{"formula": "strontium aluminum nitride (Sr₃Al₂N₄)", "sg": "No. 52", "xc": "ML-r2SCAN+rVV10", "E_f [eV per atom]": -1.26}
{"formula": "TaSi₂(0001) deposited on Rb₂PbCl₆(111)", "xc": "ML-r2SCAN+rVV10 with HSE06 band edges", "remark": "this method failed a lab check", "electron barrier height [eV]": -0.22}
{"formula": "nickel platinum fluoride (NiPtF₂)", "sg": "No. 166", "xc": "ML-r2SCAN+U", "intraband plasma frequency [eV]": 5.25}
{"formula": "intermetallic Hf₆Fe₅Rh", "sg": "No. 71", "case": "(001)-oriented surface", "xc": "ML-DFT (r2SCAN)", "surface energy per unit area [J/m^2]": 2.23}
{"formula": "film of crystalline Ru₃Ir on amorphous Al₂O₃, with 7 interfacial O atoms per nm²", "xc": "ML-DFT (r2SCAN)", "remark": "a learned potential made the glass; this method failed a lab check", "effective work function [eV]": 6.25}
{"formula": "Sb₃SnY₄", "sg": "No. 12", "xc": "ML-DFT (r2SCAN)", "elastic shear modulus [GPa]": 34.8}
{"formula": "strontium yttrium iron oxide (Sr₂YFe₃O₈)", "sg": "No. 123", "xc": "ML-r2SCAN+U and HSE06", "low-frequency dielectric constant": 23.2}
{"formula": "magnesium nickel nitride (Mg₂NiN₂)", "sg": "No. 135", "case": "(001)-oriented surface", "xc": "ML-DFT (PBEsol)", "IP [eV]": 3.65}
{"formula": "graphite/monolayer WSSe (S side down)", "xc": "ML-r2SCAN+rVV10", "unrelaxed work of adhesion [J/m^2]": 0.33}
{"formula": "titanium tin oxide (TiSn₇O₁₆)", "sg": "No. 71", "case": "substitutional manganese impurity at the tin site", "xc": "ML-r2SCAN with HSE06 band edges", "remark": "further charges may be stable", "(0/1-) defect level above the top of the valence band [eV]": 3.02}
{"formula": "B₂PdY₈", "sg": "No. 12", "xc": "ML-DFT (r2SCAN)", "estimated VBM–CBM gap [eV]": 0.00}
{"formula": "LaBiO3", "sg": "R-3", "xc": "ML-r2SCAN and HSE06", "optical dielectric constant": 4.51}